Machine-learning estimates, not calculations

sapphire (Al2O3), N-on-O substitution and As at a site normally held by O side by side
functional: surrogate HSE06
remark: shallow levels aren't counted
+3/+2 level relative to the VBM: 1.32 eV

monoclinic HfO2 (P21/c), interstitial F next to interstitial N
functional: ML-HSE06
remark: shallow levels aren't counted
ε(0/-2) referenced to the valence band edge: 2.96 eV

BN (F-43m), N substituting for B beside Li in place of one B atom
functional: ML-HSE06
remark: shallow levels aren't counted
transition level above valence band (+1/0): 0.72 eV

HfZrO4 (Pc), nearest-neighbour configuration of one Li atom in place of a host Hf atom and the V_O defect, an ordered alloy
functional: surrogate HSE06
remark: shallow levels aren't counted
+2/+1 charge-state transition energy above the VBM: 0.81 eV

bulk 2H-MoS2, Sr in place of one Mo atom next to Ta on the Mo site
functional: estimated HSE06
remark: shallow levels aren't counted
energy of the -2/-3 transition above the valence band top: 1.24 eV

cubic Sc2O3 (Ia-3), Na_Sc-Ta_Sc complex
functional: estimated HSE06
remark: shallow levels aren't counted
transition level for 0/-1 relative to the VBM: 5.06 eV